Learned estimates of DFT results for possibly hypothetical materials (not calculations).

P-4m2 Ga2AsP(100) [zincblende (110)] on F-43m AlP(110) by ML-r2SCAN+rVV10 with HSE06 band edges => conduction band offset (Ga2AsP relative to AlP) 0.5 eV
rhombohedral MgAl2Se4(0001)/tetragonal SnO2(110) heterojunction, lattice match 2 by ML-r2SCAN+rVV10 with HSE06 band edges => conduction band offset (MgAl2Se4 relative to SnO2) 2.2 eV
cubic CuCl(110)/corundum-type Cr2O3(10-11) heterojunction by ML-r2SCAN+rVV10 with HSE06 band edges => conduction band offset (CuCl relative to Cr2O3) -0.6 eV
hexagonal ZnO(10-10)/trigonal CaMg2As2(0001) heterojunction by ML-r2SCAN+rVV10 with HSE06 band edges => conduction band offset (ZnO relative to CaMg2As2) -1.4 eV
hexagonal InGaO3(0001)/tetragonal CuInS2(110) heterojunction by ML-r2SCAN+rVV10 with HSE06 band edges => conduction band offset (InGaO3 relative to CuInS2) -0.4 eV
tetragonal CdSnAs2(110)/tetragonal GeO2(110) heterojunction by ML-r2SCAN+rVV10 with HSE06 band edges => conduction band offset (CdSnAs2 relative to GeO2) -0.7 eV
tetragonal Cu2ZnGeSe4(001)/cubic MgS(100) heterojunction by ML-r2SCAN+rVV10 with HSE06 band edges => conduction band offset (Cu2ZnGeSe4 relative to MgS) -1.6 eV
rhombohedral KBrO3(11-20)/tetragonal BaHfN2(001) heterojunction by ML-r2SCAN+rVV10 with HSE06 band edges => conduction band offset (KBrO3 relative to BaHfN2) -0.8 eV